Output of a DFT surrogate for known or invented materials (not simulated directly):

When C6H8KN5O2 (C2/c) is calculated with ML-HSE06, the estimated band-gap energy is 5.44 eV.